Estimates, from a fitted model

# ML-estimated lattice part of the thermal conductivity [W m⁻¹ K⁻¹]
TaCoPb, 6.7
BaZn1.9Pd0.1As2 (I4/mmm), 1.80
orthorhombic KCuP (Pnma), 2.26
Cu2NbTe2, 2.19
Ti0.162Ta0.648SbCo, 2.87
CaAl2Zn1.84Sn0.16, 4.24
CuHgPdSe3 (F-43m), 0.88
BaTbAgTe3, 1.01